Formula & Symmetry & Functional & Remark & Result \\
\hline
MgHg$_2$Se$_2$S & Cmc2$_1$, No. 36 & ML-G0W0 with spin-orbit coupling & - & predicted energy band gap 1.37 eV \\
La$_{36}$Sb$_{38}$Se$_{26}$ glass & - & ML-DFT (r2SCAN) & a learned potential made the glass & ε(0) 26.9 \\